Rough figures, taken from calculations and perturbed at random

4H-SiC, C_Si-S_C complex; approximate HSE06 (remark: C_Si–S_C can rearrange into a lower defect); position of the +1/0 level above the VBM: 2.68 eV
HfZrO4 (Pc), complex of a single H interstitial and Ta substituting for Hf at nearest-neighbour separation, an ordered alloy; approximate HSE06; ε(+2/0) above the valence band maximum: 3.84 eV
monoclinic HfO2, Sr-on-Hf substitution and substitutional Ba on the Hf site side by side; approximate HSE06; thermodynamic charge transition level (-2/-4) from the valence band: 2.33 eV
α-Al2O3 (R-3c), O_i interstitial; approximate HSE06; +1/0 level, VBM-referenced: 1.69 eV
zinc-blende InP (F-43m), nearest-neighbour configuration of P on the In sublattice and the C-on-P substitution; approximate HSE06; transition level for 0/-1 relative to the VBM: 1.69 eV
β-Si3N4, complex of carbon on the nitrogen site and hafnium at a silicon site; approximate HSE06; transition level above valence band (0/-1): 1.79 eV
alpha-quartz SiO2 (P3221), C on O's site next to P on Si's site; approximate HSE06; ε(+1/0) referenced to the valence band edge: 2.88 eV
wurtzite GaN (P63mc), V_Ga-V_N pair; approximate HSE06; ε(+1/0) above the valence band maximum: 0.81 eV